Estimated by a model fitted to DFT

surrogate r2SCAN+rVV10 predicts that hexagonal TiB2(10-12) on spinel MgSc2S4(110) (remark: this method failed a lab check: work of separation) has a separation work of 1.69 J/m2.